ML-r2SCAN and HSE06 gives Yb2CuGe4O12 (space group P-1, triclinic) a static ε_r of 8.4.
ML-r²SCAN gives a dilute solid solution of silicon in Nb a dissolution energy from the elemental solute of -1.10 eV.
ML-r2SCAN+rVV10, without spin-orbit coupling, over all directions gives Gd2Ag3Te2Cl5 (space group P3, trigonal) an electron effective mass of 5.1 mₑ.
ML-r2SCAN+rVV10 gives a hexagonal titanium diboride (10-12)/fcc copper(110) stack, lattice match 2 (remark: this method failed a lab check) a work of interfacial separation of 3.86 J m⁻².
ML-r2SCAN with HSE06 band edges gives Ge on Zn's site in Zn2GeSiAs4 (space group P4/m) (in the growth that favours it most) (remark: further charges may be stable) a defect formation enthalpy with the Fermi energy at midgap of 0.88 eV.
ML-r²SCAN predicts that amorphous 89.2SiO2–7.5B2O3–3.2ZrO2 (mol%) (remark: a learned potential made the glass) has a static dielectric constant of 3.86.
ML-r²SCAN predicts that Nb3Sn on N-terminated diamond(001) has an interfacial energy σ of 2.33 J m⁻².
ML-r2SCAN+U on a learned potential's paths predicts that migration of the O vacancy in CdMnFe4O8 (space group F-43m, cubic) (ion charge: 2, path: the easiest) has a migration barrier E_m of 1.07 eV.
ML-r²SCAN gives amorphous 80HfO2–20WO3 (mol%) (remark: a learned potential made the glass) a static dielectric constant of 16.7.
ML-r2SCAN+rVV10 predicts that SrAc2Cu3SnSbSe9 (space group I222, orthorhombic) has an effective hole mass of 0.88 mₑ.
ML-r²SCAN gives RuRh2Si2 (space group P-3m1, trigonal) a B_0 of 238 GPa.
ML-r²SCAN predicts that SrYMnS4 (space group P-1) has a static ε_r of 16.5.
ML-r²SCAN gives Hf2Pd2AgSb (101) (space group I-42d, tetragonal) (from the bulk band edges) an ionisation energy of 4.31 eV.
ML-r2SCAN+rVV10 with HSE06 band edges predicts that a Zn substitutional on As (Zn_As) in AgGa2AsSe2 (space group I-4m2, tetragonal) (in the growth regime where the defect forms most readily) (remark: further charges may be stable) has a defect formation enthalpy with the Fermi energy at midgap of 1.81 eV.
ML-r²SCAN gives Tm4Si2O7S3 (space group I41/amd) a B_0 of 134 GPa.
ML-r²SCAN predicts that La2AlCrO6 (space group P4322) has a B_0 of 192 GPa.
ML-r2SCAN+rVV10 predicts that amorphous Ca43Ti37Si20 oxide (remark: a learned potential made the glass) has a Young modulus of 83 GPa.
ML-r2SCAN+U predicts that Co8AlTi3TcSi16O51 (space group P1, triclinic) (T = 300 K) has an isotope-pure lattice thermal conductivity (LTC) of 3.3 W/(m K).
ML-HSE06 with spin–orbit coupling predicts that Hg0.0625Zn0.9375Se0.5Te0.5/Hg0.3125Mg0.6875S0.5Se0.5 on a (001) GaAs substrate (remark: this method failed a lab check) has a CBO (Hg0.3125Mg0.6875S0.5Se0.5 − Hg0.0625Zn0.9375Se0.5Te0.5) of -0.74 eV.
ML-r²SCAN gives the (001) surface of Hf5NbC4 (space group C2/m) an E_surf of 2.30 J m⁻².
ML-r²SCAN gives Ga4SiB4N2O11 (011) (space group P1, triclinic) (from the bulk band edges) an ionisation energy of 7.97 eV.
ML-r²SCAN gives ScGe2TaO8 (104) (space group I-4m2, tetragonal) (from the bulk band edges) an ionisation energy of 7.99 eV.
ML-r²SCAN gives a dilute solid solution of gold in Zr (space group P6/mmm, hexagonal) a dissolution energy from the elemental solute of -0.76 eV.
ML-r2SCAN+rVV10 predicts that amorphous Ta87Si13 (mass density 2.822 g cm⁻³) (remark: a learned potential made the glass) has a formation energy per atom of 0.29 eV per atom.
ML-r2SCAN+U, with HSE06's ε∞ predicts that Cu2HfO3 (space group P63/mcm, hexagonal) has a static ε_r of 11.0.
ML-r2SCAN with HSE06 band edges predicts that interstitial H (H_i) in Sr2SnO2S2 (space group C2/m, monoclinic) (remark: further charges may be stable) has a (1+/0) CTL above the VBM of 2.78 eV.
ML-r2SCAN+rVV10 with HSE06 band edges predicts that a cubic boron phosphide (111)B/cubic strontium telluride (100) junction has a VBO (BP − SrTe) of 0.59 eV.
ML-r2SCAN+rVV10 gives Im-3m V(110) on P-4m2 InGaAs2(100) [zincblende (110)] (remark: this method failed a lab check) a work of interfacial separation of 2.87 J m⁻².
an ML model of an optimally tuned hybrid predicts that Cs4Li2MgHfAs4 (space group I-42m, tetragonal) has a predicted bandgap energy of 2.29 eV.
ML-r²SCAN gives Gd2Hf2O5S2 (101) (space group I4/mmm, tetragonal) an ionisation energy of 5.39 eV.
ML-G0W0 with spin-orbit coupling gives Li3Mg2Fe2Al3S10 (space group P21, monoclinic) a predicted bandgap energy of 2.87 eV.
ML-r2SCAN+rVV10 with HSE06 band edges predicts that an orthorhombic palladium tetrafluoride (010)/cubic silicon(110) junction has a VBO (PdF4 − Si) of -1.75 eV.